{"compound": "AlBi2Rb3", "space_group": "Ibam", "system": "bromine interstitial defect (Br_i)", "method": "an ML model of the study of a defect (r2SCAN+rVV10, against HSE06's band edges)", "remark": "further charges may be stable", "ΔE_f of the defect at midgap under optimal growth conditions for its formation [eV]": 1.15}
{"compound": "AlPSeZn", "space_group": "R3m", "system": "magnesium substitutional on aluminum (Mg_Al)", "method": "an ML model of the study of a defect (r2SCAN, against HSE06's band edges)", "remark": "further charges may be stable", "ΔE_f of the defect at midgap under optimal growth conditions for its formation [eV]": 0.81}
{"compound": "RhSSn", "space_group": "P2_1/c", "system": "fluorine substitutional on sulfur (F_S), in the growth that favours it most", "method": "ML-r2SCAN with HSE06 band edges", "remark": "further charges may be stable", "defect formation enthalpy with the Fermi energy at midgap [eV]": 1.70}
{"compound": "AgBaCuGeTe4", "space_group": "P3_1", "system": "germanium-on-silver antisite defect (Ge_Ag), in the growth that favours it most", "method": "ML-r2SCAN with HSE06 band edges", "remark": "further charges may be stable", "defect formation enthalpy with the Fermi energy at midgap [eV]": 0.79}
{"compound": "CSi", "space_group": "P6_3mc", "system": "tin interstitial defect (Sn_i)", "method": "an ML model of the study of a defect (r2SCAN, against HSE06's band edges)", "remark": "further charges may be stable", "ΔE_f of the defect at midgap under optimal growth conditions for its formation [eV]": 8.67}
{"compound": "AgBiSbAs3", "space_group": "P212121", "system": "interstitial As, in the growth that favours it most", "method": "ML-r2SCAN with HSE06 band edges", "remark": "further charges may be stable", "defect formation enthalpy with the Fermi energy at midgap [eV]": 1.53}
{"compound": "BeTe", "space_group": "F-43m", "system": "F on Te's site", "method": "an ML model of the study of a defect (r2SCAN, against HSE06's band edges, with one trapped carrier's self-interaction removed)", "remark": "further charges may be stable", "ΔE_f of the defect at midgap under optimal growth conditions for its formation [eV]": 2.94}
{"compound": "MgO5Se2", "space_group": "Pbcn", "system": "hydrogen interstitial defect (H_i), in the growth that favours it most", "method": "ML-r2SCAN with HSE06 band edges", "remark": "further charges may be stable", "defect formation enthalpy with the Fermi energy at midgap [eV]": 1.30}
{"compound": "UNp4S10", "space_group": "I4/m", "system": "U-on-S antisite, defect formation energy minimized over growth conditions", "method": "ML-r2SCAN with HSE06 band edges", "remark": "further charges may be stable", "defect formation enthalpy with the Fermi energy at midgap [eV]": 2.74}
{"compound": "CdHg2S3", "space_group": "Fdd2", "system": "sulfur vacancy (V_S), in the growth that favours it most", "method": "ML-r2SCAN with HSE06 band edges", "remark": "further charges may be stable", "defect formation enthalpy with the Fermi energy at midgap [eV]": 0.55}
{"compound": "Na2GeSe3", "space_group": "P21/c", "system": "Gd on Na's site", "method": "an ML model of the study of a defect (r2SCAN+rVV10, against HSE06's band edges, with one trapped carrier's self-interaction removed)", "remark": "further charges may be stable", "ΔE_f of the defect at midgap under optimal growth conditions for its formation [eV]": 1.11}
{"compound": "O2Ti", "space_group": "Pnma", "system": "hydrogen interstitial defect (H_i)", "method": "an ML model of the study of a defect (r2SCAN, against HSE06's band edges)", "remark": "further charges may be stable", "ΔE_f of the defect at midgap under optimal growth conditions for its formation [eV]": -0.41}
{"compound": "BiSbO4", "space_group": "P21/c", "system": "O vacancy, in the growth that favours it most", "method": "ML-r2SCAN with HSE06 band edges", "remark": "further charges may be stable", "defect formation enthalpy with the Fermi energy at midgap [eV]": 0.78}
{"compound": "O5TiW", "space_group": "P3m1", "system": "tungsten-on-titanium antisite defect (W_Ti), in the growth that favours it most", "method": "ML-r2SCAN with HSE06 band edges", "remark": "further charges may be stable", "defect formation enthalpy with the Fermi energy at midgap [eV]": -1.80}
{"compound": "La2O12W3", "space_group": "Pbcn", "system": "hydrogen interstitial defect (H_i), in the growth that favours it most", "method": "ML-r2SCAN with HSE06 band edges", "remark": "further charges may be stable", "defect formation enthalpy with the Fermi energy at midgap [eV]": 0.86}
{"compound": "LaNbO4", "space_group": "C2/c", "system": "chlorine substitutional on oxygen (Cl_O), in the growth that favours it most", "method": "ML-r2SCAN with HSE06 band edges", "remark": "further charges may be stable", "defect formation enthalpy with the Fermi energy at midgap [eV]": 1.07}
{"compound": "ordered MgSn0.5Ge0.5P2", "space_group": "I-4", "system": "manganese substitutional on germanium (Mn_Ge), in the growth that favours it most", "method": "ML-r2SCAN with HSE06 band edges", "remark": "further charges may be stable", "defect formation enthalpy with the Fermi energy at midgap [eV]": 1.43}
{"compound": "Mg2O4Si", "space_group": "Imma", "system": "sodium interstitial defect (Na_i)", "method": "an ML model of the study of a defect (r2SCAN, against HSE06's band edges, with one trapped carrier's self-interaction removed)", "remark": "further charges may be stable", "ΔE_f of the defect at midgap under optimal growth conditions for its formation [eV]": 3.44}
{"compound": "yavapaiite-type GeO8P2Sr", "space_group": "C2/m", "system": "magnesium substitutional on germanium (Mg_Ge), in the growth that favours it most", "method": "ML-r2SCAN with HSE06 band edges", "remark": "further charges may be stable", "defect formation enthalpy with the Fermi energy at midgap [eV]": 0.42}
{"compound": "CeCsTe4", "space_group": "P4/nbm", "system": "phosphorus substitutional on tellurium (P_Te)", "method": "an ML model of the study of a defect (r2SCAN+rVV10, against HSE06's band edges)", "remark": "further charges may be stable", "ΔE_f of the defect at midgap under optimal growth conditions for its formation [eV]": 1.13}
{"compound": "MoO4Sr", "space_group": "I4_1/a", "system": "sodium substitutional on strontium (Na_Sr), in the growth that favours it most", "method": "ML-r2SCAN with HSE06 band edges", "remark": "further charges may be stable", "defect formation enthalpy with the Fermi energy at midgap [eV]": 0.51}
{"compound": "olivine-type GeMg2S4", "system": "iron substitutional on germanium (Fe_Ge), in the growth that favours it most", "method": "ML-r2SCAN with HSE06 band edges", "remark": "further charges may be stable", "defect formation enthalpy with the Fermi energy at midgap [eV]": 0.70}
{"compound": "In3Ru", "space_group": "P4_2/mnm", "system": "tin substitutional on indium (Sn_In), in the growth that favours it most", "method": "ML-r2SCAN with HSE06 band edges", "remark": "further charges may be stable", "defect formation enthalpy with the Fermi energy at midgap [eV]": 0.05}
{"compound": "MgO5Te2", "space_group": "Pbcn", "system": "lithium substitutional on magnesium (Li_Mg), in the growth that favours it most", "method": "ML-r2SCAN with HSE06 band edges", "remark": "further charges may be stable", "defect formation enthalpy with the Fermi energy at midgap [eV]": -0.31}
{"compound": "Pb4Zr3TiO12", "space_group": "I4mm", "system": "interstitial S", "method": "an ML model of the study of a defect (r2SCAN, against HSE06's band edges)", "remark": "further charges may be stable", "ΔE_f of the defect at midgap under optimal growth conditions for its formation [eV]": 2.71}
{"compound": "Ca3P14Si8", "space_group": "P2_1/c", "system": "tellurium substitutional on phosphorus (Te_P), in the growth that favours it most", "method": "ML-r2SCAN with HSE06 band edges", "remark": "further charges may be stable", "defect formation enthalpy with the Fermi energy at midgap [eV]": 1.51}
{"compound": "CdHg2SeTe2", "space_group": "Cmc2_1", "system": "magnesium interstitial defect (Mg_i)", "method": "an ML model of the study of a defect (r2SCAN+rVV10, against HSE06's band edges)", "remark": "further charges may be stable", "ΔE_f of the defect at midgap under optimal growth conditions for its formation [eV]": 0.71}
{"compound": "Cl2SeZr", "space_group": "Pnna", "system": "vanadium substitutional on zirconium", "method": "an ML model of the study of a defect (r2SCAN+rVV10, against HSE06's band edges, with one trapped carrier's self-interaction removed)", "remark": "further charges may be stable", "ΔE_f of the defect at midgap under optimal growth conditions for its formation [eV]": 0.82}
{"compound": "AgCdInSe3", "space_group": "Cm", "system": "V on In's site, in the growth that favours it most", "method": "ML-r2SCAN+rVV10 with HSE06 band edges", "remark": "further charges may be stable", "defect formation enthalpy with the Fermi energy at midgap [eV]": 0.96}
{"compound": "BGa2Li3S6Se", "space_group": "C2", "system": "silicon substitutional on gallium (Si_Ga)", "method": "an ML model of the study of a defect (r2SCAN, against HSE06's band edges)", "remark": "further charges may be stable", "ΔE_f of the defect at midgap under optimal growth conditions for its formation [eV]": 0.82}
{"compound": "PrGd3Nb4O16", "space_group": "P-1", "system": "interstitial H, in the growth that favours it most", "method": "ML-r2SCAN+rVV10 with HSE06 band edges", "remark": "further charges may be stable", "defect formation enthalpy with the Fermi energy at midgap [eV]": 0.44}
{"compound": "Cd3SeTe2", "space_group": "Cc", "system": "hydrogen interstitial defect (H_i), in the growth that favours it most", "method": "ML-r2SCAN+rVV10 with HSE06 band edges", "remark": "further charges may be stable", "defect formation enthalpy with the Fermi energy at midgap [eV]": 1.69}